| crystal | symmetry | functional | plasma frequency [eV] |
|---|---|---|---|
| CaPtPdIn | F-43m | ML-r²SCAN | 6.69 |
| Ca2MnGa3Sn4 | P-4m2 | ML-r²SCAN | 4.47 |
| In6CuZn3 | P21/m | ML-r²SCAN | 6.46 |
| Zr2TiPt9 | P4/mmm | ML-r²SCAN | 1.99 |
| Th2Zr6V9Cu3Ir2 | P-6m2 | ML-r²SCAN | 1.88 |
| Ti2Rh2Cu2InGa | Cmmm | ML-r²SCAN | 3.06 |
| Sc4SnC2S | P-6m2 | ML-r²SCAN | 3.53 |
| La4Y4SiC3S4 | P-3m1 | ML-r²SCAN | 1.49 |